Surrogate-model predictions

{"compound": "bixbyite In2O3", "space_group": "Ia-3", "system": "N on O's site next to Nb on In's site", "method": "surrogate HSE06", "pair binding energy (positive if bound) for N(O)⁻ + Nb(In)²⁺ → (N(O)-Nb(In))⁺ [eV]": 1.33}
{"compound": "monoclinic hafnium dioxide", "system": "nearest-neighbor Hᵢ–Ti(Hf) pair", "method": "surrogate HSE06", "pair binding energy (positive if bound) for neutral defects [eV]": 2.28}
{"compound": "wurtzite aluminum nitride", "system": "nearest-neighbor Mn(Al)–Lu(Al) pair", "method": "ML-estimated HSE06", "pair binding energy (positive if bound) for Lu(Al)⁰ + Mn(Al)²⁺ → (Lu(Al)-Mn(Al))²⁺ [eV]": 0.13}
{"compound": "β-gallia", "system": "nearest-neighbor Zn(Ga)–Ag(Ga) pair", "method": "ML-estimated HSE06", "pair binding energy (positive if bound) for neutral defects [eV]": 0.53}
{"compound": "beta-silicon nitride", "system": "nearest-neighbor V(N)–V(N) pair", "method": "surrogate HSE06", "pair binding energy (positive if bound) for V(N)²⁻ + V(N)²⁻ → (V(N)-V(N))⁴⁻ [eV]": -0.06}
{"compound": "4H-SiC", "space_group": "P63mc", "system": "N on Si's site next to interstitial Na", "method": "estimated HSE06", "pair binding energy (positive if bound) for N(Si)⁺ + Naᵢ⁺ → (N(Si)-Naᵢ)²⁺ [eV]": -0.09}
{"compound": "argutite (germanium oxide)", "system": "nearest-neighbor Cuᵢ–P(Ge) pair", "method": "estimated HSE06", "pair binding energy (positive if bound) for P(Ge)⁺ + Cuᵢ²⁺ → (P(Ge)-Cuᵢ)³⁺ [eV]": -0.49}
{"compound": "θ-Al2O3", "space_group": "C2/m", "system": "La on Al's site next to interstitial Li", "method": "surrogate HSE06", "pair binding energy (positive if bound) for n-type limit, E_F = E_c [eV]": 0.77}
{"compound": "diamond cubic Si", "space_group": "Fd-3m", "system": "Te on Si's site next to interstitial Co", "method": "surrogate HSE06", "pair binding energy (positive if bound) for n-type limit, E_F = E_c [eV]": 0.45}
{"compound": "wurtzite zinc(II) oxide", "system": "nearest-neighbor Liᵢ–V(O) pair", "method": "ML-HSE06", "pair binding energy (positive if bound) for V(O)⁰ + Liᵢ⁺ → (V(O)-Liᵢ)⁺ [eV]": 0.1}
{"compound": "C-type scandium(III) oxide", "system": "nearest-neighbor Si(Sc)–Mo(Sc) pair", "method": "ML-estimated HSE06", "pair binding energy (positive if bound) for Mo(Sc)⁺ + Si(Sc)⁺ → (Mo(Sc)-Si(Sc))²⁺ [eV]": 0.11}
{"compound": "dicopper oxide", "space_group": "Pn3̄m", "system": "nearest-neighbor Hᵢ–Si(Cu) pair", "method": "ML-HSE06", "pair binding energy (positive if bound) for Si(Cu)⁰ + Hᵢ⁰ → (Si(Cu)-Hᵢ)⁰ [eV]": 1.25}
{"compound": "m-zirconium oxide", "system": "nearest-neighbor Oᵢ–Te(O) pair", "method": "ML-HSE06", "pair binding energy (positive if bound) for Te(O)⁰ + Oᵢ²⁻ → (Te(O)-Oᵢ)²⁻ [eV]": 0.72}
{"compound": "disilicon dinitride oxide", "space_group": "Cmc2₁", "system": "nearest-neighbor W(Si)–Cl(O) pair", "method": "ML-estimated HSE06", "pair binding energy (positive if bound) for Cl(O)⁻ + W(Si)⁰ → (Cl(O)-W(Si))⁻ [eV]": 1.2}
{"compound": "ZB gallium(III) arsenide", "system": "nearest-neighbor In(Ga)–Ca(Ga) pair", "method": "estimated HSE06", "pair binding energy (positive if bound) for p-type limit, E_F = E_v [eV]": -0.05}
{"compound": "alpha-quartz SiO2", "space_group": "P3221", "system": "C on Si's site next to interstitial Fe", "method": "ML-estimated HSE06", "pair binding energy (positive if bound) for C(Si)⁰ + Feᵢ⁻ → (C(Si)-Feᵢ)⁻ [eV]": 1.97}